Properties predicted by machine learning for known or invented materials (not simulated directly):

Ba$_{2}$Au$_{4}$Mn$_{3}$Si (P$\bar{4}$m2) by ML-r²SCAN => cohesive energy with spin-orbit coupling 3.76 eV/atom
NbAg$_{9}$In$_{2}$ (P4/mmm) by ML-r²SCAN => elastic constant (C11) 127 GPa
ZnSi$_{9}$Ni$_{2}$Ru$_{12}$ (Cm) by ML-r²SCAN => lowest plasma frequency 2.02 eV
Mg4TeSeS2 (I-42m), interstitial H, in the growth that favours it most by ML-r²SCAN+rVV10 with HSE06 band edges (remark: further charges may be stable) => formation energy with Fermi level at valence band top (charge -1) 3.73 eV
ordered PdIn$_{0.5}$Al$_{1.5}$ (Cmmm) by ML-r²SCAN (remark: probably metallic, and in good metals electrons carry most of the heat) => minimum lattice thermal conductivity 0.87 W/(m K)
Tm$_{6}$As$_{2}$Te$_{3}$S (100) surface (C2/m) by ML-r²SCAN+rVV10 => tensile surface stress averaged over directions 1.29 N/m
SiS2 (P21/c), P on Si's site by ML-HSE (remark: further charges may be stable) => transition level below conduction band (0/-1) 1.35 eV
Ac$_{2}$O$_{2}$Se (P$\bar{3}$m1), N-for-O substitution by ML-r²SCAN with HSE06 band edges (remark: further charges may be stable) => transition level below conduction band (0/-1) 2.41 eV
ScSi(111) on an Y$_{2}$SiO$_{5}$(10$\bar{1}$) substrate by ML-r²SCAN+rVV10 with HSE06 band edges (remark: this method failed a lab check) => hole barrier 4.77 eV
Ba$_{2}$CuO$_{2}$F$_{2}$ (I4/mmm), for T = 300 K by ML-r²SCAN => frequency below which heat is carried (90%) 248 cm-1
Fe3CuAg3SnAu14 (P42/mmc) by ML-r²SCAN => size of the spin polarisation at Fermi level 0.5 %
La7InSe16 (P4/nmm) by ML-r²SCAN => width of hyperbolic range 1.383 eV
K$_{8}$BaCa$_{7}$H$_{24}$ (Cmc2$_{1}$) by ML-r²SCAN => electron polaron binding 255 meV
Ag$_{2}$HfGeO$_{5}$ (Pna2$_{1}$) by ML-r²SCAN+rVV10 => density 7.61 g/cm³
NaGaPH (P3m1) by ML-r²SCAN => electron density of states mass 0.52 m_e
Mg3TaIr4 (P4/mmm) by ML-r²SCAN => reflectance (633 nm) 52.9 %
Cu2ZnSiTe3S (P1) by ML-r²SCAN => ionic permittivity 2.12
Sn$_{10}$Ge$_{5}$Te$_{2}$Se$_{4}$ (P$\bar{3}$m1) by ML-r²SCAN+rVV10 => volume 28.3 Å³ per atom
Ta$_{4}$Ti$_{6}$MoAu$_{3}$C$_{5}$ (C2) by ML-r²SCAN => interband ε2 (0.5 eV) 67
La4Si2PO8Cl (Pnma) by ML-r²SCAN+rVV10 => hydrostatic bulk modulus 102 GPa
lithium tetrafluoroaurate (LiAuF$_{4}$) (I4/mcm) by ML-r²SCAN => hydrostatic bulk modulus 41 GPa
Mg3In2Bi (P4/mmm) by ML-r²SCAN => reflectance (dip in reflectance) 71.7 %
Ti$_{2}$MnFeCu$_{2}$Ga$_{2}$ (P$\bar{4}$m2) by ML-r²SCAN => elastic constant (C44) 96.7 GPa
Hf$_{2}$ZrZn (P2/m) by ML-r²SCAN => density 10.4 g/cm³